Learned estimates of DFT results for real and hypothetical materials.

* rhombohedral ordered CaZn2In1.5Ga1.5Ag2 (#160): ML-r2SCAN resistivity times mean free path 14.8 ×10⁻¹⁶ Ω m²
* tetragonal YPt4Au8 (#139): ML-r2SCAN resistivity times mean free path 16.3 ×10⁻¹⁶ Ω m²
* monoclinic Ba8FGa2 (#12): ML-r2SCAN resistivity times mean free path 70 ×10⁻¹⁶ Ω m²
* hexagonal Sc4C2HgSb (#187): ML-r2SCAN resistivity times mean free path 20.7 ×10⁻¹⁶ Ω m²
* hexagonal La4Mg15Ge9Pd6 (#194): ML-r2SCAN resistivity times mean free path 44.1 ×10⁻¹⁶ Ω m²
* monoclinic Sr2Fe2Ge2C (#12): ML-r2SCAN resistivity times mean free path 34.1 ×10⁻¹⁶ Ω m²
* rhombohedral YRhNi2 (#166): ML-r2SCAN resistivity times mean free path 16.3 ×10⁻¹⁶ Ω m²
* orthorhombic Co6Nb5Ge (#65): ML-r2SCAN resistivity times mean free path 22.3 ×10⁻¹⁶ Ω m²
* monoclinic Ca2NiSb2 (#12): ML-r2SCAN resistivity times mean free path 30.3 ×10⁻¹⁶ Ω m²
* cubic BaGa2Rh7 (#223): ML-r2SCAN resistivity times mean free path 11.6 ×10⁻¹⁶ Ω m²
* orthorhombic MgPt2 (#74): ML-r2SCAN resistivity times mean free path 11.7 ×10⁻¹⁶ Ω m²
* orthorhombic Sn2Au3In (#65): ML-r2SCAN resistivity times mean free path 8.9 ×10⁻¹⁶ Ω m²
* LaCeNiPt (Amm2): ML-r2SCAN resistivity times mean free path 12.8 ×10⁻¹⁶ Ω m²
* Mn3Cu3Pt8Au2 (Pmmm): ML-r2SCAN resistivity times mean free path 13.8 ×10⁻¹⁶ Ω m²
* monoclinic Ba3MnFe2O9 (#12): ML-r²SCAN+U resistivity times mean free path 50.6 ×10⁻¹⁶ Ω m²
* orthorhombic SmAuSi2 (#64): ML-r2SCAN resistivity times mean free path 31.4 ×10⁻¹⁶ Ω m²